Predictions of a model fitted to DFT (not first-principles results)

Cr₇Ge (P4/nmm) was studied in ML-r2SCAN, where its resistivity times mean free path equals 29.1 ×10⁻¹⁶ Ω m².

AgCu₂GaTe₄ (I4̄2m) was studied in ML-r2SCAN+rVV10, where its resistivity times mean free path equals 20.0 ×10⁻¹⁶ Ω m².

Sc₄CoNi₂ (R3̄m) was studied in ML-r2SCAN, where its resistivity times mean free path equals 18.8 ×10⁻¹⁶ Ω m².

Within ML-r2SCAN+rVV10, Zr₂CrS₆ (C2/m) is found to have a resistivity times mean free path of 43.4 ×10⁻¹⁶ Ω m².